Rough figures, taken from calculations and perturbed at random.

Note that the approximate hybrid DFT (HSE06) E_bind (neutral pair from neutral constituents, positive means attraction) for a Sc_Hf-Sr_Hf pair in hafnium zirconate (HfZrO4) (Pc, modeled as an ordered alloy) is about 0.78 eV.
This section concerns a Ga_Zn-In_Zn pair in wurtzite zinc monoxide (P6_3mc), whose E_bind (neutral pair from neutral constituents, positive means attraction) in approximate hybrid DFT (HSE06) is -0.45 eV.
For a system consisting of F on O's site next to a vacancy of O in bixbyite In2O3 (Ia-3), the approximate hybrid DFT (HSE06) E_bind (neutral pair from neutral constituents, positive means attraction) is about -0.4 eV.
In approximate hybrid DFT (HSE06), the E_bind (neutral pair from neutral constituents, positive means attraction) associated with an In_Hf-F_i pair in monoclinic hafnium(IV) oxide (remark: In_Hf–F_i(0) can rearrange into a lower defect; the host may rearrange around In_Hf–F_i(0); In_Hf–F_i can rearrange into a lower defect; the host may rearrange around F_i(0); F_i can rearrange into a lower defect) is 1.8 eV.
Question: For a V_Ge-V_O pair in rutile germanium(IV) oxide (P4_2/mnm) (remark: v_Ge–v_O can rearrange into a lower defect; v_Ge(0) can rearrange into a lower defect; the host may rearrange around v_Ge(0); v_Ge can rearrange into a lower defect), what is the E_bind (neutral pair from neutral constituents, positive means attraction) in approximate hybrid DFT (HSE06)? Answer: about 5.1 eV.
Estimated E_bind (neutral pair from neutral constituents, positive means attraction) for a Si_In-Zn_Ga pair in CuAu-I ordered InGaAs2 (modeled as an ordered alloy) (approximate hybrid DFT (HSE06)): about 1.5 eV.
For Al on Si's site next to interstitial Li in α-quartz SiO2 (P3221), the E_bind (neutral pair from neutral constituents, positive means attraction) at the approximate hybrid DFT (HSE06) level of theory is about 8.34 eV.
System: a Ga_Hf-La_Hf pair in hafnium zirconate (HfZrO4) (Pc, modeled as an ordered alloy) (remark: the host may rearrange around Ga_Hf–La_Hf(0)); functional: approximate hybrid DFT (HSE06); E_bind (neutral pair from neutral constituents, positive means attraction): about 1.67 eV.
